About these data: all values are estimated by a machine-learned model of the named method and are neither calculated nor measured. Some random noise has been added.

We report the estimated HSE binding energy E$_{b}$ (energy cost of separating the pair) for neutral pair from neutral constituents for the ($\mathrm{Mn_{Ge}}$ + $\mathrm{P_{O}}$) complex in α-quartz GeO$_{2}$ (P3$_{1}$21) as 1.73 eV.
Note that the estimated HSE binding energy (neutral defects, > 0 is attractive) for S on Si's site next to interstitial Cr in diamond cubic Si (Fd-3m) is 1.1 eV.
The entry for the complex formed when fluorine at an interstitial site joins a single CV defect in germanium records the estimated HSE trap binding energy (last interstitial only, all species neutral, positive if trapped) as about 2.3 eV.
Going by estimated HSE, the E<sub>b</sub> for neutral defects (positive = bound) for the complex formed by a native S interstitial and Sr substituting for Zn in zinc blende ZnS (F-43m) should be 0.6 eV.
For YTaO4(010) (M′-fergusonite structure) covered first with chromium impurities at 8.7e14 cm⁻² and then with TiN(001) (remark: not checked against measurements), we find the estimated r²SCAN relaxed interfacial work of separation to be 1.29 J m⁻².
Entry for the complex formed by substitutional arsenic and substitutional tellurium in diamond cubic Si: estimated HSE complex binding energy (positive means attraction) for neutral defects = 0.8 eV.
Method: estimated r2SCAN+rVV10; property: work of separation after relaxation; structure: the Rh(111)/In2O3(0001) (corundum structure) interface after the addition of chromium at 7.6 atoms per nm² (remark: this method failed a lab check: a work of adhesion's change between two substrates); value: 3.5 J m⁻².
For a system consisting of a defect pair of the oxygen vacancy and antimony incorporated on the oxygen sublattice in fluorite CeO2, the estimated HSE binding energy (positive if they attract) (between neutral defects) is about 1.7 eV.
The table lists the estimated r²SCAN interface segregation energy (lowest-energy interface site minus semiconductor bulk site) for an extra nickel atom between lattice sites at the ZrSi2 (C49)/SiGe(001) interface (remark: an idealized interface) as -1.6 eV.
The estimated HSE functional places the overall binding energy for the dopant-decorated vacancy Sb3TeV in Si (remark: all defects neutral) at about 7.5 eV.
With the estimated HSE functional, the interstitial binding energy (relative to the existing neutral cluster and a distant neutral interstitial, positive if bound) for the complex formed when ruthenium at an interstitial site joins a vacancy whose nearest neighbours include three Te in diamond-cubic Ge (Fd-3m) works out to 1.45 eV.
With estimated r²SCAN, the minimum segregation energy (interface minus semiconductor interior, at the most favourable site) for carbon on a host lattice site at the interface of Ge(111) with an overlayer of Pt (fcc) (remark: an idealized interface) is about -0.9 eV.
Modelling the Ni(111)/HfO2(001) (baddeleyite structure) interface after the addition of 1.0e15 atoms/cm² of boron (remark: this method failed a lab check: a work of adhesion's change between two substrates) with estimated r2SCAN+rVV10, one finds that the relaxed work of adhesion is about 2.4 J m⁻².
We report the estimated HSE neutral-interstitial binding energy for a vacant site bordered by one Sb in substitutional positions in diamond cubic silicon after capturing the Nb_i defect as 2.8 eV.
